Within ML-r2SCAN+rVV10 with HSE06 band edges, HfSe₂ monolayer supported on MoSi₂(110) (remark: this method failed a lab check) is found to have an n-type SBH of 0.2 eV.
GaTe monolayer supported on Re(0001) was studied in ML-r2SCAN+rVV10 with HSE06 band edges (remark: this method failed a lab check), where its n-type SBH equals 0.6 eV.
ZrS₃ monolayer supported on Ga(010) was studied in ML-r2SCAN+rVV10 with HSE06 band edges (remark: this method failed a lab check), where its n-type SBH equals 0.1 eV.
Within ML-r2SCAN+rVV10 with HSE06 band edges, SnSe monolayer supported on TiSe₂ (remark: this method failed a lab check) is found to have an n-type SBH of 1.5 eV.
Within ML-r2SCAN+rVV10 with HSE06 band edges, monolayer BiOCl on Tl(0001) (remark: this method failed a lab check) is found to have an n-type SBH of -0.4 eV.
Within ML-r2SCAN+rVV10 with HSE06 band edges, WSSe monolayer (S side down) supported on PdBi₂ (remark: this method failed a lab check) is found to have an n-type SBH of 0.3 eV.
ZrSe₂ monolayer supported on Cu(110) was studied in ML-r2SCAN+rVV10 with HSE06 band edges (remark: this method failed a lab check), where its n-type SBH equals 0.2 eV.
Within ML-r2SCAN+rVV10 with HSE06 band edges, monolayer MoS2 on Tl(0001) (remark: this method failed a lab check) is found to have an n-type SBH of 0.2 eV.
BiOBr monolayer supported on Ca₂N was studied in ML-r2SCAN+rVV10 with HSE06 band edges (remark: this method failed a lab check), where its n-type SBH equals -0.7 eV.
Within ML-r2SCAN+rVV10 with HSE06 band edges, SnSe₂ monolayer supported on Rh(100) (remark: this method failed a lab check) is found to have an n-type SBH of 0.3 eV.
Within ML-r2SCAN+rVV10 with HSE06 band edges, BiOCl monolayer supported on Mo(111) (remark: this method failed a lab check) is found to have an n-type SBH of -0.6 eV.
HfS₂ monolayer supported on Sc(101̄0) was studied in ML-r2SCAN+rVV10 with HSE06 band edges (remark: this method failed a lab check), where its n-type SBH equals 0.5 eV.
Within ML-r2SCAN+rVV10 with HSE06 band edges, SnSe monolayer supported on TiN(100) (remark: this method failed a lab check) is found to have an n-type SBH of 0.1 eV.
GaSe monolayer supported on Ta(111) was studied in ML-r2SCAN+rVV10 with HSE06 band edges (remark: this method failed a lab check), where its n-type SBH equals 1.8 eV.
PtSe₂ monolayer supported on Ni(111) was studied in ML-r2SCAN+rVV10 with HSE06 band edges (remark: this method failed a lab check), where its n-type SBH equals 1.1 eV.
monolayer h-BN on Ag(111) was studied in ML-r2SCAN+rVV10 with HSE06 band edges (remark: this method failed a lab check), where its n-type SBH equals 2.7 eV.
MoS₂ monolayer supported on CoSi₂(111) was studied in ML-r2SCAN+rVV10 with HSE06 band edges (remark: this method failed a lab check), where its n-type SBH equals 1.0 eV.
Within ML-r2SCAN+rVV10 with HSE06 band edges, monolayer phosphorene on CuZn(110) (remark: this method failed a lab check) is found to have an n-type SBH of 0.5 eV.
Within ML-r2SCAN+rVV10 with HSE06 band edges, monolayer WS2 on ZrSiTe (remark: this method failed a lab check) is found to have an n-type SBH of 1.1 eV.
TiS₃ monolayer supported on As(0001) was studied in ML-r2SCAN+rVV10 with HSE06 band edges (remark: this method failed a lab check), where its n-type SBH equals 0.3 eV.
monolayer InSe on RuO2(110) was studied in ML-r2SCAN+rVV10 with HSE06 band edges (remark: this method failed a lab check), where its n-type SBH equals 1.1 eV.
BiOCl monolayer supported on Pd(110) was studied in ML-r2SCAN+rVV10 with HSE06 band edges (remark: this method failed a lab check), where its n-type SBH equals 0.0 eV.
Within ML-r2SCAN+rVV10 with HSE06 band edges, Bi₂Se₃ monolayer supported on Ti₂CCl₂ (remark: this method failed a lab check) is found to have an n-type SBH of -0.6 eV.
phosphorene monolayer supported on Ru(101̄1) was studied in ML-r2SCAN+rVV10 with HSE06 band edges (remark: this method failed a lab check), where its n-type SBH equals 0.6 eV.
Within ML-r2SCAN+rVV10 with HSE06 band edges, monolayer PbI2 on Pb(111) (remark: this method failed a lab check) is found to have an n-type SBH of -0.3 eV.
Within ML-r2SCAN+rVV10 with HSE06 band edges, antimonene monolayer supported on Ni(111) (remark: this method failed a lab check) is found to have an n-type SBH of 0.9 eV.
SnS₂ monolayer supported on Fe(110) was studied in ML-r2SCAN+rVV10 with HSE06 band edges (remark: this method failed a lab check), where its n-type SBH equals 0.8 eV.
MoS₂ monolayer supported on PdTe₂ was studied in ML-r2SCAN+rVV10 with HSE06 band edges (remark: this method failed a lab check), where its n-type SBH equals 0.7 eV.
Within ML-r2SCAN+rVV10 with HSE06 band edges, MoS₂ monolayer supported on Ti₃C₂Cl₂ (remark: this method failed a lab check) is found to have an n-type SBH of 0.5 eV.
Within ML-r2SCAN+rVV10 with HSE06 band edges, PbI₂ monolayer supported on Au(110) (remark: this method failed a lab check) is found to have an n-type SBH of 0.1 eV.
SnS₂ monolayer supported on NbN(100) was studied in ML-r2SCAN+rVV10 with HSE06 band edges (remark: this method failed a lab check), where its n-type SBH equals 0.2 eV.
Within ML-r2SCAN+rVV10 with HSE06 band edges, MoSe₂ monolayer supported on W(100) (remark: this method failed a lab check) is found to have an n-type SBH of 0.8 eV.